| Formula | Space group | System | Functional | Remark | Result |
|---|---|---|---|---|---|
| Ti₆V₃Ga₆FeNi₂ | #123 | - | ML-r2SCAN meta-GGA | - | predicted band gap 0.00 eV |
| Be₂GeN₂(110) | #36 | - | ML-r2SCAN meta-GGA | - | ionization energy 5.19 eV |
| Ti₃SiC₂(0001) contact on rhombohedral MoS₂(0001) | - | - | ML-r2SCAN+rVV10 with HSE06 band edges | this method failed a lab check | electron barrier 0.59 eV |
| MgSnAsP | #24 | - | ML-r2SCAN and r2SCAN+rVV10 | - | electronic permittivity 8.8 |
| MgCaSn₂As₄ | #82 | substitutional Cu on the Mg site | ML-DD-RSH-CAM | further charges may be stable | transition level above valence band (+1/0) 0.22 eV |
| Y₈Mn₉Fe₃Sn₄Ge₁₂Au₄ | #115 | - | ML-r2SCAN meta-GGA | - | bulk modulus 87 GPa |
| Au(111)/BiOCl(001) (matlockite type) interface | - | - | ML-r2SCAN+rVV10 with HSE06 band edges | - | electron barrier 0.37 eV |
| amorphous Y₀.₇₅Bi₀.₂₅O₁.₅ | - | - | ML-r2SCAN with HSE06's shift | a learned potential made the glass; this method failed a lab check | predicted Tauc gap 3.61 eV |